{"formula": "Ra₃Bi₂F₁₂", "sg": "No. 1", "xc": "ML-r²SCAN shifted to the HSE06 gap + SOC", "refractive index in the long-wavelength limit": 1.67}